At the ML-HSE06 with spin–orbit coupling level, the AlGaSb (75% Al)–SiGe (96.875% Ge) heterointerface, coherently strained to (110)-oriented InP (remark: this method failed a lab check) shows a valence band offset (first layer relative to the second layer) of -0.1 eV.